Estimated by a model fitted to DFT

Within ML-predicted DFT-r2SCAN, migration of the Zn_C–V_C pair in SiC (F-43m, No. 216) (3C, q=+2) is found to have a migration barrier of 5.31 eV.